formula  space group  method  estimated energy difference ΔE (absorption onset minus band gap) [eV]
Rb3AgS2  P-1  ML-r2SCAN+rVV10 shifted to the HSE06 gap  0.425
Na₃Al₂GaGe₃O₁₂  P2₁, #4  ML-r2SCAN shifted to the HSE06 gap  0.330
C₆H₇ClBr₂O₂  P1̄, #2  ML-r2SCAN+rVV10 shifted to the HSE06 gap  0.087
Cs2AgGa3F12  R-3m  ML-r2SCAN shifted to the HSE06 gap  1.430
BeF₂  P4₂/nmc, #137  ML-r2SCAN+rVV10 shifted to the HSE06 gap  0.311
Pa4SnPb3Br24  P-1  ML-r2SCAN+U+rVV10 shifted to the HSE06 gap  0.645
CeAg2Cl8  C2/m  ML-r2SCAN+rVV10 shifted to the HSE06 gap  0.141
In₂GeSeF₁₂  Immm, #71  ML-r2SCAN+rVV10 shifted to the HSE06 gap  0.440
Zn₂V₄O₉  P1̄, #2  ML-r2SCAN+U shifted to the HSE06 gap  0.070
PdC10P2H10F6  P-1  ML-r2SCAN+rVV10 shifted to the HSE06 gap  0.150
Gd₂Ni₂O₅  Pnma, #62  ML-r2SCAN+U shifted to the HSE06 gap  0.231
Ni₂OF₂  C2/c, #15  ML-r2SCAN+U shifted to the HSE06 gap  0.192